Neural-network predictions for possibly hypothetical materials.

According to ML-DFT (r2SCAN), Mg₂Si₁₁SnAs₈ in P-1 has a hole effective mass m_h* of 0.61 m_e.
At the ML-DFT (r2SCAN) level, Ca₄PoSe₃ in R-3m shows a shear modulus of 32.3 GPa.
According to ML-r2SCAN+rVV10, a NbS₂ contact to 1L WSe₂ has an unrelaxed work of adhesion of 0.36 J m-2.
According to ML-r2SCAN+rVV10, amorphous Sn69In21Ga10 oxide (remark: a learned potential made the glass) has a ρ of 6.56 g/cm^3.